At the ML-r2SCAN+rVV10 level, Cu3NiBi16Ru3Rh (#14) shows an interband imaginary permittivity ε″ at 0.5 eV of 64.
At the ML-r2SCAN level, Al3Ru (#123) shows an abs. cross section per particle volume (small sphere in water, 400–700 nm) of 10 μm²/μm³.
According to ML-r2SCAN, BiPrPO (#129) has a product of electrical resistivity ρ and carrier mean free path λ of 21 ×10⁻¹⁶ Ω m².
At the ML-r2SCAN and HSE06 level, lanthanum fluoride molybdate (LaMoO4F) (#12) shows an intensity of the strongest IR band of 1674 km/mol.